Approximate values from a learned model for possibly hypothetical materials.

We ran ML-r2SCAN on intermetallic Ti4CrIr3 in P4/mmm, No. 123 and found that its free-carrier plasma frequency is 3.9 eV.
When NbSn/a-HfO2, interfacial oxygen 2 nm⁻² is calculated with ML-r2SCAN (remark: a learned potential made the glass; this method failed a lab check), the metal gate effective work function is 4.4 eV.
We ran ML-HSE06 on the (10-10) face of Ba2CaH6 (barium calcium hydride) in P-3m1, No. 164 (from the bulk band edges) and found that its ionization energy is 3.5 eV.
We ran ML-r²SCAN+rVV10 on CdAgN (cadmium silver nitride) in P42/mmc, No. 131 and found that its compression modulus is 90 GPa.